Learned estimates of DFT results for possibly hypothetical materials (not calculations).

According to ML-r²SCAN, CaGdON (Pca2₁, No. 29) has a static dielectric constant of 16.

At the ML-r²SCAN level, MgPbP2 (I-42d) shows a static dielectric constant of 14.

According to ML-r2SCAN and r2SCAN+rVV10, Rb12Zr3Ga3PtS20 (I-42m) has a static dielectric constant of 9.

According to ML-r2SCAN+U and HSE06, Na4V2CoO6 (C2/c) has a static dielectric constant of 11.

At the ML-r²SCAN level, CuNbO₃ (C2/m, No. 12) shows a static dielectric constant of 18.

At the ML-r2SCAN+U and HSE06 level, Zn₂O(BiO₃) (P1, No. 1) shows a static dielectric constant of 18.

At the ML-r2SCAN+U and HSE06 level, Sr14Ca7Nb3F49 (P63mc) shows a static dielectric constant of 9.

According to ML-r²SCAN, Pu₃Cu₃Po₂TePb₃S₉ (C2/c, No. 15) has a static dielectric constant of 38.

At the ML-r2SCAN and PBEsol+U level, silver sesquioxide (R3̄c, No. 167) shows a static dielectric constant of 33.

According to ML-r²SCAN, RbY(SeO₃)₂ (Pa3̄, No. 205) has a static dielectric constant of 9.

At the ML-r2SCAN+U, with HSE06's ε∞ level, La₂AlCrO₆ (C2/m, No. 12) shows a static dielectric constant of 25.

At the ML-r2SCAN+U and HSE06 level, cesium trifluorostannate (Pm3̄m, No. 221) shows a static dielectric constant of 32.

At the ML-r2SCAN and HSE06 level, SrCa₃Cu₂O₆ (Cm, No. 8) shows a static dielectric constant of 13.

According to ML-r2SCAN and r2SCAN+rVV10, BaLaCuS₃ (Cmcm, No. 63) has a static dielectric constant of 14.

At the ML-r²SCAN level, Ba₂Zr₃O₈ (P1, No. 1) shows a static dielectric constant of 19.

According to ML-r²SCAN, Cs₁₂Ti₄Si₂PbO₁₉ (P2₁/c, No. 14) has a static dielectric constant of 11.

According to ML-r2SCAN and r2SCAN+rVV10, Mg₃TeS₂ (Fdd2, No. 43) has a static dielectric constant of 7.

At the ML-r²SCAN level, Na₃TlO₂ (Pnma, No. 62) shows a static dielectric constant of 11.

According to ML-r²SCAN, magnesium bichromate (P1̄, No. 2) has a static dielectric constant of 5.8.

According to ML-r²SCAN, Y₅O₄(SeO₃)₂Cl₃ (C2/m, No. 12) has a static dielectric constant of 15.

At the ML-r²SCAN level, HgAsP3 (P3m1) shows a static dielectric constant of 14.

At the ML-r²SCAN level, cubic Rb₂KInF₆ shows a static dielectric constant of 8.

At the ML-r²SCAN level, SrSn2Ge2S9 (P21) shows a static dielectric constant of 13.

At the ML-r²SCAN level, RbTcO₃ (P1̄, No. 2) shows a static dielectric constant of 9.

At the ML-r2SCAN+U and HSE06 level, MgFeP₄O₁₂ (C2/c, No. 15) shows a static dielectric constant of 5.7.

At the ML-r2SCANh level, SrZrGe₂O₇ (P2₁/c, No. 14) shows a static dielectric constant of 11.

At the ML-r2SCAN+U and HSE06 level, Na14Cd2O9 (P-3) shows a static dielectric constant of 8.

According to ML-r2SCAN+U and HSE06, Sr2MnSiO6 (Fm-3m) has a static dielectric constant of 27.

At the ML-r2SCAN and r2SCAN+rVV10 level, HgZnS2 (I-42d) shows a static dielectric constant of 14.

According to ML-r2SCAN+U and HSE06, KNb2CoAg2S4O4 (C2/c) has a static dielectric constant of 13.

According to ML-r2SCAN and HSE06, TiGeWO6 (Cmmm) has a static dielectric constant of 32.

At the ML-r2SCAN+U, with HSE06's ε∞ level, SrCoO₂ (I4̄2d, No. 122) shows a static dielectric constant of 14.